# Approximate values from a learned model for known or invented materials (not simulated directly)

At the ML-DFT (r2SCAN) level, the zirconium iron cobalt phosphide Zr$_4$FeCoP$_2$ (Pm, no. 6) shows a room-temperature resistivity of 82 μΩ cm. At the ML-r2SCAN+rVV10 level, melt-quenched amorphous Hf$_{0.57}$La$_{0.19}$Nb$_{0.14}$Y$_{0.1}$O$_{1.93}$ (remark: a learned potential made the glass) shows an elastic modulus of 119 GPa. At the ML-HSE06 on a learned potential's paths level, zinc vacancy hopping in Zn$_2$SiO$_4$ (Pnma, no. 62) (ion charge: 2, path: the easiest) shows an activation barrier for hopping of 0.81 eV. According to ML-r2SCAN+rVV10 with HSE06 band edges, the I$\bar{4}$ Cu$_2$ZnSnS$_4$ (001)/F$\bar{4}$3m InP (111)B heterojunction has a barrier height for holes going from Cu$_2$ZnSnS$_4$ to InP of -0.23 eV. At the ML-DFT (r2SCAN) level, Ce$_5$Y$_9$Sc$_6$Te$_{18}$Se$_{12}$ (R$\bar{3}$m, no. 166) shows a CBM effective mass of 1.24 m0. At the ML-r2SCAN+rVV10 level, MgP$_4$Te (Pc, no. 7) shows a shear elastic modulus of 20.5 GPa. At the ML-DFT (r2SCAN) level, the (0 0 1) surface of nickel platinum phosphide Ni$_2$PtP (Cmcm, no. 63) shows a surface energy per unit area of 1.77 J m⁻². According to ML-HSE06 with spin–orbit coupling, In0.25Al0.75P/Al0.9375Ga0.0625P0.625Sb0.375 on InP(001) (remark: this method failed a lab check) has a barrier height for electrons going from In$_{0.25}$Al$_{0.75}$P to Al$_{0.9375}$Ga$_{0.0625}$P$_{0.625}$Sb$_{0.375}$ of 0.12 eV. According to ML-hybrid DFT (HSE06), FeTlO2 (P42/mnm) has a high-frequency relative permittivity of 5.51. According to ML-hybrid DFT (HSE06), melt-quenched amorphous gallium tantalum scandium oxynitride (Ta/(Ga+Ta+Sc) = 0.29, Sc/(Ga+Ta+Sc) = 0.25, N/(N+O) = 0.2) (remark: a learned potential made the glass) has an estimated energy gap including band tails of 3.89 eV. At the ML-DFT (r2SCAN) level, Fe2PtO4 (P-1) shows a bulk modulus B of 170 GPa. According to ML-DFT (r2SCAN), the scandium gallium boride Sc$_2$GaB (P4/mmm, no. 123) has a plasma energy of 4.34 eV. At the ML-DFT (r2SCAN) level, Nb3Mo on amorphous SiO2 (remark: a learned potential made the glass) shows a rigid work of separation of 2.20 J m⁻². According to ML-r2SCAN+rVV10 with HSE06 band edges, a Pnnm CuSe$_2$ (010)/I4/mcm BaTe$_2$ (112) Schottky contact (remark: this method failed a lab check) has an n-type SBH of 1.16 eV. At the ML-DFT (r2SCAN) level, ZrTaSb$_2$Te$_2$MoIr$_2$ (R3, no. 146) shows a shear elastic modulus of 60 GPa. According to ML-DD-RSH-CAM with spin-orbit coupling, TcMo8S15 (P3m1) has an estimated bandgap energy of 0.98 eV.